Rough figures, taken from calculations and perturbed at random.

Question: For Sn in place of Ge or Si at the interface of Ge on Si0.25Ge0.75(001) (1.59×10¹⁴ per cm²) (remark: the alloy is an ordered stand-in), what is the energy to move the impurity from the Si0.25Ge0.75 interior to the germanium interior in approximate hybrid DFT (HSE06)? Answer: -0.13 eV.
Approximate hybrid DFT (HSE06) | interstitial Cl at the Si0.5Ge0.5/Si(110) interface (1.19·10¹⁴ at./cm²) (remark: the alloy is an ordered stand-in) | energy at an interstitial site in the interface with respect to the main interfacial site | 0.02 eV
Approximate hybrid DFT (HSE06) pair binding energy (Ge_Zr× + O_i′′ → (Ge_Zr–O_i)′′, isolated defects minus complex) for a nearest-neighbor O_i–Ge_Zr pair in m-zirconium oxide: about 0.2 eV.
Property: change in ΔE_v and ΔE_c (Si0.75Ge0.25 − Si); system: Pb in place of Ge or Si at the interface of Si0.75Ge0.25 on Si(110) (0.6×10¹⁴ per cm²) (remark: the alloy is an ordered stand-in); approximate DFT (r2SCAN) value: 0.00 eV.
Property: band offset CBM(top layer) − CBM(bottom layer); system: monolayer GaS stacked on monolayer MgPSe3; approximate r2SCAN+rVV10 with HSE06 band edges value: about 0.41 eV.
Within the approximate r2SCAN+rVV10 with HSE06 band edges approximation, the band offset VBM(bottom layer) − VBM(top layer) for monolayer MoTeS stacked on monolayer W0.25Mo0.75Te2 (remark: this method failed a lab check: barrier for holes) takes the value 0.83 eV.
Estimated migration energy (E_m) for three-dimensional transport for migration of the boron interstitial in zincblende zinc(II) sulfide (+3 charge state) (approximate DFT (r2SCAN)): about 1.20 eV.
Result for the In_Si defect coordinated to 2 Ti and 4 Si at site 4 in plane 2 of Si/a-Ti0.50Si0.50 junction sample 9, approximate r2SCAN (VASP, relaxed) level, E_seg (bulk → site): about -2.0 eV.
Result for the Al0.5Ga0.5As/GaAs(001) interface, approximate hybrid DFT (HSE06) level, band offset VBM(Al0.5Ga0.5As) − VBM(GaAs): about -0.31 eV.
Within approximate r2SCAN+rVV10 with HSE06 band edges, the band offset CBM(top layer) − CBM(bottom layer) for monolayer LaOI stacked on monolayer PtSe2 comes to 1.73 eV.
Entry for a nearest-neighbor F_i–B_Si pair in zincblende SiGe (modeled as an ordered alloy) (remark: B_Si–F_i(0) can rearrange into a lower defect; B_Si–F_i can rearrange into a lower defect; B_Si(-1) can rearrange into a lower defect; F_i can rearrange into a lower defect): approximate hybrid DFT (HSE06) pair binding energy (neutral pair from neutral constituents, isolated defects minus complex) = about 1.25 eV.
If you need the highest transition state energy for dopant hopping for the germanium–vacancy pair moving on the indium sublattice in zincblende indium(III) phosphide (-2 charge state), approximate hybrid DFT (HSE06) gives 2.6 eV.
For a system consisting of monolayer InSe stacked on monolayer phosphorene (remark: this method failed a lab check: barrier for holes), the approximate r2SCAN+rVV10 with HSE06 band edges band offset VBM(bottom layer) − VBM(top layer) is 0.99 eV.
Estimated band offset CBM(top layer) − CBM(bottom layer) for PbI2 on ZrSe3 (approximate r2SCAN+rVV10 with HSE06 band edges): about 0.76 eV.
